Every entry in this file is a machine-learned estimate of what the listed functional would return, not a calculated or measured result. Some random noise has been added.

Q: What is the ML-predicted r2SCAN+rVV10 relaxed work of separation for Cr(110) bonded to TiB(210) (FeB structure) with S at a dose of 3.8e14 cm^-2 in between (remark: this method has passed no lab check, and failed one on pairs that react)? A: 3.0 J m⁻².
In the ML-predicted DFT (r2SCAN) description of CaF2(111) (fluorite structure) coated with Os(0001), with H at a dose of 7.9e14 cm^-2 at the boundary (remark: not checked against measurements), the relaxed interfacial work of separation is 0.06 J m⁻².
Based on ML-predicted DFT (r2SCAN), the interfacial segregation energy (energy at the preferred interface site, taking the semiconductor interior as zero) for the O_i defect at the plane of contact between Al and Si(110) (remark: an idealized interface) is estimated at -1.0 eV.
Modelling an overlayer of RuAl(110) on Y-terminated YB2(11-21) (aluminium diboride structure) with Al at 2/3 monolayer coverage at the buried interface (remark: not checked against measurements) with ML-predicted DFT (r2SCAN), one finds that the relaxed work of separation (impurity left on the energetically preferred surface) is 2.6 J m⁻².
The ML-predicted hybrid DFT (HSE06) functional places the interstitial detachment energy (cost of moving the added interstitial far from the cluster, all species neutral) for diamond-cubic Ge (Fd-3m) containing the Na interstitial attached to the Ga3V complex at 1.8 eV.
As for the F interstitial sitting between the Yb film and the Ge(110) surface (remark: an idealized interface), the segregation energy (final minus initial energy as the dopant leaves the semiconductor interior for the best interface site) with ML-predicted DFT (r2SCAN) comes out at -3.5 eV.
Using ML-predicted DFT (r2SCAN), we find that the interface segregation energy for an extra Ru atom between lattice sites at the interface of HfN (rock salt) on Ge(110) (remark: an idealized interface) is -2.99 eV.
The predicted interstitial trapping energy (energy before capture minus energy after, neutral charge states throughout) for interstitial S trapped by a vacant site bordered by three S in substitutional positions in silicon-I, using ML-predicted hybrid DFT (HSE06), is 2.6 eV.
Here the association energy (positive means attraction) for neutral defects for a complex of an interstitial Pd atom and an interstitial S atom in 4H-silicon carbide is given by ML-predicted hybrid DFT (HSE06) as 3.5 eV.
ML-predicted DFT (r2SCAN) | the Zn/SiGe(110) heterointerface hosting one Cu atom in an interstitial position (remark: an idealized interface) | minimum segregation energy (interface minus semiconductor interior, at the most favourable site) | -2.08 eV
System: Pt(001) on WO3(001) (monoclinic tungsten trioxide structure) with S at a coverage of 0.85 ML where the two meet (remark: not checked against measurements); functional: ML-predicted DFT (r2SCAN); relaxed work of separation (impurity left on the energetically preferred surface): 0.0 J m⁻².
